Estimates, from a fitted model

Columns: ML-estimated atomic volume [Å³]; ML-estimated linear thermal expansivity [10⁻⁶ K⁻¹]; ML-estimated compression modulus [GPa]
Tl6SeBr4 = 33.2 31.3 17.9
KTcF6 = 15.29 27.0 14.5
CaCo2GeH2O6 = 10.80 11.4 90
TaTeH6C2ClF4 = 13.62 26.2 12.6
monoclinic CsGd(WO4)2 (P2/c) = 14.41 12.5 94
SrAlAg2 = 24.1 19.0 49.7
BaMn0.9Cu0.1F4 = 15.55 16.9 57
K4V4H7Ru2O18 = 12.62 18.4 38.1
GaS4Fe = 19.35 10.4 44.4
BaEr2PdO5 = 13.66 10.2 145
rhombohedral Li3Ca0.8Sr0.2MnP3 (R-3) = 17.20 17.3 49.0